compound & space group & method & result \\
\hline
SnFe2(As2O7)2 & #2 & ML-r²SCAN+U & largest sphere-integrated spin magnetic moment 3.91 μB \\
GeBiPtS3 & #62 & ML-r²SCAN+rVV10 & min. plasma freq. 1.09 eV \\